an ML model of a dielectric-dependent hybrid with spin–orbit coupling gives Sr0.5Ca0.5TiO3/La0.5Y0.5ScO3 on GdScO3(001) (remark: this method failed a lab check) a barrier height for holes going from the first layer to the second layer of 0.2 eV. ML-r²SCAN gives orthorhombic Sc3NiSi3 [#62] a bulk modulus of 115 GPa. ML-r²SCAN predicts that a Ca2N/6H-SiC(0001) Schottky contact has an interface energy E_int of 1.1 J/m2. ML-r²SCAN+rVV10 predicts that a (001)-oriented surface of tetragonal TaNi5Bi2 [#139] has a work function Φ of 4.0 eV. an ML model of a learned potential gives amorphous Ge35As43S22 a mass density (ρ) of 4.3 g/cm^3. ML-r²SCAN gives a (010)-oriented surface of monoclinic Co15B16As [#8] a work function Φ of 5.0 eV. ML-r²SCAN predicts that NbRe on amorphous HfSiO4 (remark: a learned potential made the glass) has an ideal work of separation with unrelaxed surfaces of 2.1 J/m2. ML-r²SCAN gives a largely disordered Os3Ca electrode on Al2O3 (remark: a learned potential made the glass; this method failed a lab check) an eWF of 3.6 eV. ML-r²SCAN with HSE06's shift predicts that melt-quenched amorphous Zr0.4Ta0.38La0.22Ox (remark: a learned potential made the glass; this method failed a lab check) has a predicted band gap energy by the Tauc method of 5.0 eV. ML-r²SCAN+rVV10 gives MgZnS2 [P212121] (remark: without LO-TO splitting) an ω_max(Γ) of 374 cm^-1. ML-r²SCAN+rVV10 gives BaTi3BeS6O20 [R3] a conduction-band effective mass of 19 m₀. ML-r²SCAN+rVV10 gives monolayer WSi2N4 on Mg(0001) a work of separation without relaxation of 0.2 J/m2. ML-r²SCAN gives an IrOs electrode on HfO2 (remark: a learned potential made the glass; this method failed a lab check) an eWF of 4.5 eV. ML-r²SCAN+rVV10 predicts that a (20-21)-oriented surface of hexagonal La2Y4TlTe10 [#187] has a surface energy of 0.6 J/m2. ML-r²SCAN with HSE06 band edges gives the In_As defect in tetragonal K12La3ScAs6P2 [#105] (in the growth that favours it most) (remark: further charges may be stable) a defect formation energy E^f for a mid-gap Fermi level of 1.5 eV. ML-r²SCAN predicts that amorphous Mg61As31Y8 oxynitride with 8% N (remark: a learned potential made the glass) has a ΔEf of -2.6 eV atom⁻¹. ML-r²SCAN predicts that orthorhombic Sr6ZrZn [#38] has a predicted E_gap of 0.0 eV. ML-r²SCAN with hybrid band edges predicts that the Be0.9Ge0.1O1.1/Ga2AsP heterojunction (remark: a learned potential made the glass; this method failed a lab check) has a conduction-band offset ΔEc (barrier for electrons) of 2.3 eV. ML-r²SCAN+rVV10 with HSE06 band edges predicts that a Ba3SnO(110) contact to MgSe2(100) (remark: this method failed a lab check) has an n-type Schottky barrier height of 0.8 eV. ML-r²SCAN+rVV10 with HSE06 band edges gives the V_Ca defect in trigonal Ca6N3HBr2 [#164] (in the growth that favours it most) (remark: further charges may be stable) a defect formation energy E^f for a mid-gap Fermi level of 3.1 eV. ML-r²SCAN gives FrZnH3 [P21/c] a hole effective mass of 1.8 m₀. ML-r²SCAN gives orthorhombic Sr2Ga5AsPt7Rh3 [#29] a ΔHf of -0.8 eV atom⁻¹. ML-r²SCAN with hybrid band edges gives amorphous Ti0.8Y0.2O1.9 on monolayer WS2 (remark: a learned potential made the glass; this method failed a lab check) a conduction-band offset ΔEc (barrier for electrons) of 0.5 eV. ML-r²SCAN gives orthorhombic CaMg2 [#74] a Drude plasma frequency calculated with r2SCAN of 4.7 eV.